{"formula": "Ba3SrLi8W8O32", "sg": "Pnma", "case": "interstitial H", "xc": "ML-DD-RSH-CAM", "remark": "further charges may be stable", "charge-state transition level (0/1+) referenced to the VBM [eV]": 5.52}
{"formula": "Al2 Cd1 Li12 Sr3", "sg": "P21", "xc": "ML-r²SCAN", "enthalpy of formation [eV/atom]": -0.09}
{"formula": "crystalline MoTaN2 on amorphous ZrO2", "xc": "ML-r²SCAN", "remark": "a learned potential made the glass", "unrelaxed Wad [J/m2]": 2.44}
{"formula": "O64 Ru1 Te23 Ti8", "sg": "Cm", "xc": "ML-r²SCAN", "enthalpy of formation [eV/atom]": -1.58}
{"formula": "Cr4 Fe8 Rh3 Sc5 Ti10", "sg": "P1", "xc": "ML-r²SCAN", "enthalpy of formation [eV/atom]": -0.22}
{"formula": "Ca2 Hf1 Pt4 Si3", "sg": "P-4m2", "xc": "ML-r²SCAN", "unscreened plasma frequency [eV]": 3.34}
{"formula": "Ag1 Ga1 O4 Sn1", "sg": "R3c", "xc": "ML-r²SCAN", "static k value": 8.5}
{"formula": "Fe-Al-W-Zr amorphous alloy (20 at.% Al, 16 at.% W and 11 at.% Zr, balance Fe)", "xc": "ML-r²SCAN", "remark": "a learned potential made the glass; the modulus is about 15% above a fully relaxed glass's", "Young's modulus [GPa]": 136}